Surrogate-model predictions

ML-predicted hybrid DFT (HSE06) predicts that Ba on Hf's site next to N on O's site in HfO2 [Pca21] has a complex binding energy for neutral defects (energy released on pairing) of 2.38 eV.
estimated hybrid DFT (HSE06) predicts that the complex formed by a copper dopant on a gallium site and manganese in an interstitial position in GaAs has a complex binding energy for (Cu_{Ga}–Mn_{i})′ formed from Cu_{Ga}′′ + Mn_{i}• (energy released on pairing) of 1.07 eV.
ML-predicted hybrid DFT (HSE06) predicts that the complex formed by a strontium dopant on a hafnium site and a titanium dopant on a hafnium site in HfZrO4 [Pc] (an ordered alloy) has a complex binding energy for (Sr_{Hf}–Ti_{Hf})× formed from Sr_{Hf}× + Ti_{Hf}× (energy released on pairing) of 0.69 eV.
estimated hybrid DFT (HSE06) gives the complex formed by a bromine dopant on an oxygen site and a titanium dopant on an indium site in bixbyite In2O3 a complex binding energy for neutral defects (energy released on pairing) of -0.3 eV.
surrogate hybrid DFT (HSE06) gives Al on In's site next to Zn on O's site in InGaZnO4 [P2/m] (an ordered alloy) a complex binding energy for (Al_{In}–Zn_{O})× formed from Al_{In}× + Zn_{O}× (energy released on pairing) of 0.62 eV.
ML-estimated hybrid DFT (HSE06) predicts that the complex formed by an yttrium dopant on a lanthanum site and nitrogen in an interstitial position in rhombohedral LaAlO3 has a complex binding energy for (Y_{La}–N_{i})••• formed from Y_{La}× + N_{i}••• (energy released on pairing) of 0.54 eV.
ML-estimated hybrid DFT (HSE06) predicts that the complex formed by a magnesium dopant on a gallium site and nickel in an interstitial position in GaN has a complex binding energy for neutral defects (energy released on pairing) of 2.64 eV.
ML-estimated hybrid DFT (HSE06) gives the complex formed by a copper dopant on a molybdenum site and a selenium dopant on a sulfur site in molybdenite (MoS2) [P6_3/mmc] a complex binding energy for (Cu_{Mo}–Se_{S})′′′ formed from Cu_{Mo}′′′ + Se_{S}× (energy released on pairing) of -0.03 eV.
ML-predicted hybrid DFT (HSE06) gives the complex formed by a carbon dopant on a phosphorus site and a gallium dopant on a phosphorus site in InP a complex binding energy for (C_{P}–Ga_{P})× formed from C_{P}′ + Ga_{P}• (energy released on pairing) of 0.66 eV.
ML-predicted hybrid DFT (HSE06) gives Mo on Ga's site next to interstitial F in β-Ga2O3 [C2/m] a complex binding energy for (Mo_{Ga}–F_{i})•• formed from Mo_{Ga}•• + F_{i}× (energy released on pairing) of 1.18 eV.
surrogate hybrid DFT (HSE06) predicts that the complex formed by a bismuth substitutional and a titanium substitutional in Ge has a complex binding energy for EF = Ev + Eg/2 (energy released on pairing) of 0.14 eV.
ML-estimated hybrid DFT (HSE06) predicts that the complex formed by a carbon dopant on a silicon site and a lutetium dopant on a germanium site in zinc-blende SiGe [F-43m] (an ordered alloy) has a complex binding energy for neutral defects (energy released on pairing) of 0.85 eV.